Machine-learning estimates, not calculations

ML-estimated r2SCAN+rVV10 run on monoclinic CoGe(001) grown on cubic Cu₃Au(100) finished: separation work = 3.47 J m-2
ML-estimated r2SCAN+rVV10 run on orthorhombic Pd₇Se₄(010) grown on pyrochlore Gd₂Ti₂O₇(110) (remark: this method failed a lab check: work of separation) finished: separation work = 1 J m-2
ML-estimated r2SCAN+rVV10 run on hexagonal Ru₇B₃(0001) grown on tetragonal FeNi(100) finished: separation work = 5.02 J m-2
ML-estimated r2SCAN+rVV10 run on Pm-3m YAg(100) on P63/mmc Na3As(0001) (remark: this method failed a lab check: work of separation) finished: separation work = 0.95 J m-2